crystal, space group, method, vibrational free energy (100 K) [meV/atom]
MoS₃, R3c, ML-DFT-r2SCAN, 47.6